# Estimates from a network trained on simulations for real and hypothetical materials (not calculations)

formula	theory	remark	electron barrier [eV]
VPd3/Si(111) contact	ML-r2SCAN with HSE06 band edges	this method failed a lab check	0.64